Machine-learning estimates, not calculations

When Pm-3m MgPd(111) on Pm-3m SrHg(110) is calculated with ML-predicted r2SCAN+rVV10, the ideal work of separation is 2.11 J m⁻².
When Rh(111)/γ-LiAlO2-structured LiAlO2(100) is calculated with ML-predicted r2SCAN+rVV10 (remark: this method failed a lab check: a work of adhesion's change between two substrates), the ideal work of separation is 0.77 J m⁻².